## AgCdLaTe3(011) slab in #20
an ML model of the study of adsorption in HSE06+D4 (starting from r²SCAN+rVV10's structures) results
adsorption energy ΔE_S calculated with HSE06+D4: -0.15 eV

## Rb2MgH4 in #62, Vac_H
ML-HSE results
remark: further charges may be stable
trap level Et − Ev (0/+1): 3.14 eV

## K(110) in contact with rock salt-structured HfN(110)
ML-r²SCAN+rVV10 results
remark: this method failed a lab check
ideal work of separation (W_sep): 1.20 J/m2

## Mg9NiSnPSe4S6 in #2
ML-r²SCAN results
ΔHf: -1.31 eV/atom

## AlGa3N4(010) [wurtzite (11-20)]/Cu2GeSe3(010)
ML-r²SCAN+rVV10 results
remark: this method failed a lab check
separation work: 1.26 J/m2

## Lu3Ta in contact with SiO2
ML-r²SCAN results
remark: a learned potential made the glass
rigid work of separation: 3.52 J/m2

## Ti-B-Co glass (10 at.% B and 4 at.% Co, balance Ti)
ML-r²SCAN results
remark: a learned potential made the glass; the modulus is about 15% above a fully relaxed glass's
modulus of elasticity: 101 GPa

## YNi2Sb(10-12) slab in #194
ML-r²SCAN+rVV10 results
electron work function: 3.69 eV